Machine-learning estimates, not calculations

When BAs (110) [F-43m] deposited on SrHfO3 (001) [Pnma] is calculated with ML-predicted r2SCAN+rVV10, the ideal work of separation (W_sep) is 1.9 J m⁻².
When BaMoO3 (110) [Pm-3m] deposited on MgCu2 (110) [Fd-3m] is calculated with ML-predicted r2SCAN+rVV10, the ideal work of separation (W_sep) is 1.4 J m⁻².
We ran ML-predicted r2SCAN+rVV10 on MgAu (100) [Pm-3m] deposited on CoSi (111) [P2_13] and found that its ideal work of separation (W_sep) is 3 J m⁻².
When InF3 (0001) [R-3c] deposited on SnSe2 (0001) [P-3m1] is calculated with ML-predicted r2SCAN+rVV10, the ideal work of separation (W_sep) is 0.2 J m⁻².
We ran ML-predicted r2SCAN+rVV10 on Mo2GaC (0001) [P6_3/mmc] deposited on ThIr5 (0001) [P6/mmm] and found that its ideal work of separation (W_sep) is 6.2 J m⁻².
We ran ML-predicted r2SCAN+rVV10 on Ni3Sn4 (001) [C2/m] deposited on GaAs (100) [F-43m] (remark: this method failed a lab check: work of separation) and found that its ideal work of separation (W_sep) is 1.3 J m⁻².
When BP (111)B [F-43m] deposited on AgScO2 (0001) [R-3m] is calculated with ML-predicted r2SCAN+rVV10, the ideal work of separation (W_sep) is 1.9 J m⁻².
When Pnma Fe3C(010) on Pm-3m NiAl(110) is calculated with ML-predicted r2SCAN+rVV10, the ideal work of separation (W_sep) is 3.5 J m⁻².
We ran ML-predicted r2SCAN+rVV10 on I4/mmm TiGa3(112) on Pnma MoGe2(001) and found that its ideal work of separation (W_sep) is 3 J m⁻².
We ran ML-predicted r2SCAN+rVV10 on Cu (110) [Fm-3m] deposited on TiSb2 (110) [I4/mcm] and found that its ideal work of separation (W_sep) is 2.3 J m⁻².
When BaPd (010) [Cmcm] deposited on Mo5Si3 (110) [I4/mcm] is calculated with ML-predicted r2SCAN+rVV10, the ideal work of separation (W_sep) is 1.8 J m⁻².
When LuS (100) [Fm-3m] deposited on CuSe2 (101) [Pnnm] is calculated with ML-predicted r2SCAN+rVV10, the ideal work of separation (W_sep) is 2.3 J m⁻².
When AuSn (10-10) [P6_3/mmc] deposited on Ni2Si (101) [Pnma] is calculated with ML-predicted r2SCAN+rVV10, the ideal work of separation (W_sep) is 2 J m⁻².
When TmAu (100) [Pm-3m] deposited on TiAl3 (101) [I4/mmm] is calculated with ML-predicted r2SCAN+rVV10, the ideal work of separation (W_sep) is 3.1 J m⁻².
We ran ML-predicted r2SCAN+rVV10 on ThOTe (001) [P4/nmm] deposited on YCuO2 (11-20) [P6_3/mmc] and found that its ideal work of separation (W_sep) is 0.4 J m⁻².
We ran ML-predicted r2SCAN+rVV10 on VB2 (10-11) [P6/mmm] deposited on As2Te3 (100) [C2/m] (remark: this method failed a lab check: work of separation) and found that its ideal work of separation (W_sep) is 0.6 J m⁻².
When Ti (0001) [P6_3/mmc] deposited on YN (100) [Fm-3m] is calculated with ML-predicted r2SCAN+rVV10 (remark: this method failed a lab check: work of separation), the ideal work of separation (W_sep) is 2.6 J m⁻².
When YSi (010) [Cmcm] deposited on Mn2Au (001) [I4/mmm] is calculated with ML-predicted r2SCAN+rVV10, the ideal work of separation (W_sep) is 2.3 J m⁻².
When PtGe (001) [Pnma] deposited on TaB (010) [Cmcm] is calculated with ML-predicted r2SCAN+rVV10, the ideal work of separation (W_sep) is 4.1 J m⁻².
When SrNbO3 (010) [Pnma] deposited on SrTiO3 (100) [Pm-3m] is calculated with ML-predicted r2SCAN+rVV10 (remark: this method failed a lab check: work of separation), the ideal work of separation (W_sep) is 3.3 J m⁻².
When TaNi2 (110) [I4/mmm] deposited on InSe (0001) [P6_3/mmc] is calculated with ML-predicted r2SCAN+rVV10 (remark: this method failed a lab check: work of separation), the ideal work of separation (W_sep) is 1.2 J m⁻².
When YNi2 (100) [Fd-3m] deposited on Cu (111) [Fm-3m] is calculated with ML-predicted r2SCAN+rVV10, the ideal work of separation (W_sep) is 3.1 J m⁻².
When Pm-3m ZrRh3(110) on Fm-3m Rh(100) is calculated with ML-predicted r2SCAN+rVV10, the ideal work of separation (W_sep) is 4.9 J m⁻².
We ran ML-predicted r2SCAN+rVV10 on Cd (0001) [P6_3/mmc] deposited on ThN (111) [Fm-3m] and found that its ideal work of separation (W_sep) is 2.1 J m⁻².